Q: What does ML-HSE06+SOC give for In0.375Ga0.625P0.125Sb0.875/Zn0.8125Cd0.1875S0.4375Te0.5625 on InP(001) (remark: this method failed a lab check)?
A: The valence band offset E_v(In0.375Ga0.625P0.125Sb0.875) − E_v(Zn0.8125Cd0.1875S0.4375Te0.5625) is 1.26 eV.

Task: estimate the ML-r2SCAN, without spin-orbit coupling, averaged at 300 K, over all directions result for Zr11MoN18 (P4/mnc).
Answer: ⟨m_h*⟩ 1.77 mₑ

Task: estimate the ML-r2SCAN+rVV10 result for Bi2Se3 monolayer/Pd(100).
Answer: unrelaxed separation energy per unit area 2.35 J/m^2

Q: What does ML-DFT (r2SCAN) give for Zr3Sn on amorphous HfO2 with 7 O/nm² between them (remark: a learned potential made the glass; this method failed a lab check)?
A: The WF_eff is 3.59 eV.

Task: estimate the ML-r2SCAN with HSE06 band edges result for a selenium-for-phosphorus substitution in tetragonal BeLiP (P4/nmm, #129) (remark: further charges may be stable).
Answer: (1+/0) donor level above the valence band 1.80 eV

Task: estimate the ML model of a dielectric-dependent hybrid+SOC result for the KNb0.75Ta0.25O3/Sr0.5Pb0.5Zr0.25Ti0.75O3 interface, (001) orientation, at the in-plane lattice constant of Ba0.5Pb0.5SnO3 (remark: this method failed a lab check).
Answer: valence band offset E_v(KTa0.25Nb0.75O3) − E_v(Sr0.5Pb0.5Zr0.25Ti0.75O3) -0.50 eV

Task: estimate the ML-r2SCAN+rVV10 result for tetragonal CdCsP (P4/nmm, #129).
Answer: E_f -0.48 eV per atom

Q: What does ML-DFT (r2SCAN) give for tetragonal Ta2BaS3O3 (P42/mnm, #136)?
A: The hole mass is 0.93 mₑ.

Q: What does an ML model of a dielectric-dependent hybrid+SOC give for the AgNbO3/PbTiO3 interface, (001) orientation, at the in-plane lattice constant of PbHfO3 (remark: this method failed a lab check)?
A: The conduction band offset E_c(PbTiO3) − E_c(AgNbO3) is 0.32 eV.

Task: estimate the ML-r2SCAN+rVV10 result for amorphous 63.3PbO·34.7TeO2·2La2O3 (remark: a learned potential made the glass).
Answer: density (d) 7.26 g/cm^3

Task: estimate the ML-DFT (r2SCAN) result for amorphous SiO2 with a MnLu metal gate (remark: a learned potential made the glass; this method failed a lab check).
Answer: WF_eff 3.34 eV

Task: estimate the ML-r2SCAN+rVV10 result for the FeBr2 bilayer (remark: this method failed a lab check).
Answer: interfacial work of separation 0.214 J/m^2

Q: What does ML-r2SCAN+rVV10 give for orthorhombic V3B2PSO12 (Cmce, #64)?
A: The average electron effective mass is 8.1 mₑ.

Q: What does ML-DFT (r2SCAN) give for tetragonal Rh6In6AlTa3La4Sr2 (I4/mmm, #139)?
A: The E_f is -0.63 eV per atom.

Q: What does an ML model of a learned potential give for amorphous Ge77Mg23 oxide?
A: The mass per unit volume is 3.39 g/cm^3.

Q: What does ML-r2SCAN, quasi-harmonic to first order give for rhombohedral Sc20SiMo7C14 (R-3m, #166)?
A: The average linear CTE at room temperature (r2SCAN) is 6.6 10⁻⁶/K.

Task: estimate the ML-DFT (r2SCAN) result for a (001)-oriented surface of orthorhombic AgPt2Ra2 (Immm, #71).
Answer: vacuum work function 1.78 eV

Q: What does ML-hybrid DFT (HSE06) give for monoclinic NSe2 (P21, #4)?
A: The estimated VBM–CBM gap is 1.79 eV.

Task: estimate the ML-DFT (r2SCAN) result for Y4IrInGe4 (C2/m).
Answer: bare plasma frequency ω_pl 2.07 eV

Task: estimate the ML-DFT (r2SCAN) result for rhombohedral LaBeCuO3 (R3m, #160).
Answer: estimated VBM–CBM gap 2.53 eV

Q: What does ML-DFT (r2SCAN) give for a (111)-oriented surface of tetragonal PtIrSc2Sb2 (P-4m2, #115)?
A: The surface energy σ is 1.36 J/m^2.

Q: What does ML-r2SCAN+rVV10 give for monoclinic GeOF2 (P21, #4)?
A: The bulk modulus K is 18.5 GPa.

Task: estimate the ML-HSE06+SOC result for ZnS0.4375Te0.5625/In0.875Al0.125As on GaAs(001) (remark: this method failed a lab check).
Answer: conduction band offset E_c(In0.875Al0.125As) − E_c(ZnS0.4375Te0.5625) -0.92 eV

Q: What does ML-DFT (r2SCAN) give for Zr5Pb3 on InGaP2(110)?
A: The interfacial energy γ is -0.76 J/m^2.